A fitted model's guesses for possibly hypothetical materials (not simulated directly).

With ML-HSE06 with spin–orbit coupling, we obtain for Al0.6875Ga0.3125As/In0.875Ga0.125P on GaAs(001) (remark: this method failed a lab check) a hole barrier from the first layer into the second of -0.03 eV.
Calculations on the InxGa1−xAs (x = 0.6875)/HgxZn1−xSe (x = 0.625) heterojunction, (001) orientation, at the in-plane lattice constant of InP with ML-HSE06 with spin–orbit coupling (remark: this method failed a lab check) yield a hole barrier from the first layer into the second of 0.34 eV.
With ML-HSE06 with spin–orbit coupling, we obtain for the In0.4375Ga0.5625As0.9375P0.0625/InxAl1−xP (x = 0.75) heterojunction, (001) orientation, at the in-plane lattice constant of GaSb (remark: this method failed a lab check) a hole barrier from the first layer into the second of 0.44 eV.
Calculations on the Al0.3125Ga0.6875As0.875P0.125/AlAs heterojunction, (110) orientation, at the in-plane lattice constant of GaAs with ML-HSE06 with spin–orbit coupling (remark: this method failed a lab check) yield a hole barrier from the first layer into the second of 0.36 eV.